Properties predicted by machine learning for materials that may not exist.

* orthorhombic Co3Ge8La4 [Pmm2]: ML-DFT (r2SCAN) shear modulus 48.8 GPa
* rhombohedral Mo4O13Tl2 [R3]: ML-r2SCAN+U formation energy -1.81 eV/atom